{"compound": "La4N3H", "space_group": "Cmmm", "method": "ML-r²SCAN", "elastic shear modulus [GPa]": 55}
{"compound": "ordered Sr5.75Ba0.25HfO8", "space_group": "Cmmm", "method": "ML-r²SCAN", "elastic shear modulus [GPa]": 55}
{"compound": "ZnBe5O6", "space_group": "P31m", "method": "ML-r²SCAN", "elastic shear modulus [GPa]": 132}
{"compound": "CaTaMnRh", "space_group": "R-3m", "method": "ML-r²SCAN", "elastic shear modulus [GPa]": 36.1}
{"compound": "Gd2Ti4IrPd5Rh6", "space_group": "P6/mmm", "method": "ML-r²SCAN", "elastic shear modulus [GPa]": 76}
{"compound": "GeRhCu2", "space_group": "P4/mmm", "method": "ML-r²SCAN", "elastic shear modulus [GPa]": 52}
{"compound": "Ba2Y2Ge3TeO13", "space_group": "P-1", "method": "ML-r²SCAN", "elastic shear modulus [GPa]": 38.5}
{"compound": "Pa3Rh3Sb4", "space_group": "I-43d", "method": "ML-GGA-PBEsol", "elastic shear modulus [GPa]": 54}
{"compound": "Ag2GeSiS4", "space_group": "Pmn21", "method": "ML-r²SCAN", "elastic shear modulus [GPa]": 15.7}
{"compound": "Zr7FeO16", "space_group": "Cm", "method": "ML-r2SCAN+U", "elastic shear modulus [GPa]": 67}
{"compound": "Zr5Si2SbO", "space_group": "Cmcm", "method": "ML-r²SCAN", "elastic shear modulus [GPa]": 80}
{"compound": "BaLa4Ga10Ni4H5", "space_group": "I4/mmm", "method": "ML-r²SCAN", "elastic shear modulus [GPa]": 43.0}